an ML model of the study of adsorption in HSE06 (starting from r2SCAN+rVV10's structures) gives the (102) surface of ZnSnAsP [I212121] an adsorption energy of H by HSE06 of -0.4 eV.
an ML model of a dielectric-dependent hybrid with spin–orbit coupling predicts that the interface of KTa0.5Sb0.5O3 with K0.5Na0.5SbO3 (substrate: GdScO3(001)) (remark: this method failed a lab check) has a hole barrier from the first layer into the second of 0.0 eV.
ML-r2SCAN predicts that ZrBi7At2Ir7S7 [P213] has a mean lattice thermal conductivity with one isotope of each element at 300 K by the Boltzmann equation in r2SCAN of 3.1 W/(m K).
ML-PBEsol with spin–orbit coupling predicts that Al4GaAg3Sr2 [P-4m2] has a resistivity at 300 K of 18 μΩ cm.
ML-r2SCAN+rVV10 with HSE06 band edges predicts that a Cd-on-Ag antisite defect in SnCdCuAgTe4 [I-4] (in the growth environment that most promotes this defect) (remark: further charges may be stable) has a formation energy with Fermi level in mid gap of 0.2 eV.
ML-r2SCAN predicts that MnCa7N6 [Pbcn] has a shear modulus of 43 GPa.
ML-HSE06 predicts that the (010) surface of SmAlSF4 [P21/c] (from the bulk band edges) (remark: 4f levels left out) has an ionization potential of 7.0 eV.
ML-r2SCAN gives Au4Ga6Al8La7Ca3 [P2] (remark: without LO-TO splitting) a top optical phonon of 303 cm⁻¹.
ML-r2SCANh gives Ca4TeSe3 [P2/c] a static permittivity of 11.
ML-r2SCAN and r2SCAN+rVV10 gives GaAlLi6Na6K6Sb8 [C2] an electronic permittivity of 6.8.
ML-r2SCAN predicts that Pb5Sc2Ge3 [P4/mmm] has a predicted band gap of 0.0 eV.
ML-r2SCAN gives a dilute Mn dopant in Pd [P63/mmc] a heat of solution from its element of -1.6 eV.
ML-r2SCAN with HSE06 band edges predicts that a Ni-for-Ga substitution in monoclinic Ga2CaO4 (remark: further charges may be stable) has a transition level above valence band (+1/0) of 1.4 eV.
ML-r2SCAN gives a neutral H vacancy in AlSO5H [C2/c] (μ_H at the H-rich limit) a defect formation energy of 3.6 eV.
ML-r2SCAN+rVV10 gives the (001) Bi3SbO7 surface [P-1] a surface energy of 0.7 J/m².
ML-r2SCAN+rVV10 gives a-Ti0.44Te0.33Zr0.23O2 (remark: a learned potential made the glass) a Young's modulus of 83 GPa.